Machine-learning estimates (not calculations)

cubic PdSSe (P213) by ML-r2SCAN → elastic modulus c12 71 GPa
monoclinic MgSeSrTe (Cc) by ML-r²SCAN+rVV10 and r²SCAN → elastic modulus c12 24 GPa